Surrogate-model predictions

## film of hexagonal Ru(10-10) on orthorhombic ThSe2(101)
ML-estimated r2SCAN+rVV10 results
remark: this method failed a lab check: work of separation
interface separation energy: 2.44 J/m2

## film of cubic CuCl(110) on orthorhombic Ta3N5(001)
ML-estimated r2SCAN+rVV10 results
interface separation energy: 1.32 J/m2

## film of cubic SiGe(110) on tetragonal AlGaAs2(112) [zincblende (110)]
ML-estimated r2SCAN+rVV10 results
interface separation energy: 2.33 J/m2

## film of hcp Tl(10-10) on tetragonal Mn2Au(001)
ML-estimated r2SCAN+rVV10 results
interface separation energy: 1.79 J/m2

## film of trigonal IrGe4(0001) on cubic CoSi2(111)
ML-estimated r2SCAN+rVV10 results
interface separation energy: 2.78 J/m2

## Fm-3m Co2FeAl(110) on Pm-3m LiTl(110)
ML-estimated r2SCAN+rVV10 results
interface separation energy: 1.99 J/m2

## film of orthorhombic FeAl3Si2(110) on hexagonal NbB2(10-11)
ML-estimated r2SCAN+rVV10 results
interface separation energy: 2.72 J/m2

## film of orthorhombic Pd3Te2(021) on β-YSF(0001)
ML-estimated r2SCAN+rVV10 results
remark: this method failed a lab check: work of separation
interface separation energy: 0.47 J/m2